Estimates, from a fitted model

Here we consider Ir0.91Se0.56O1.44 (Pa-3), which has an ML-estimated thermal conductivity k of 22 W/mK.